Machine-learning estimates, not calculations

compound; symmetry; system; theory; result
beta-Ga2O3; -; substitutional molybdenum on the gallium sublattice beside substitutional magnesium on the gallium sublattice; ML-estimated HSE06; binding energy (positive if they attract) (Mg_Ga(-1) + Mo_Ga(+2) → Mg_Ga–Mo_Ga(+1)) 0.87 eV
GaP; F-43m; Te_P bound to a nearest-neighbour P vacancy, q = +2, zinc-blende; ML-estimated HSE06; migration barrier 3.04 eV
wurtzite AlN; P63mc; As-on-N substitution and Cd at a site normally held by Al on neighbouring sites; estimated HSE06; binding energy (positive if they attract) (As_N(+3) + Cd_Al(0) → As_N–Cd_Al(+3)) 2.36 eV
monoclinic HfO2; -; complex of a Hf_O substitution and indium substituting for hafnium; ML-HSE06; Fermi-level-dependent binding energy at mid-gap 1.96 eV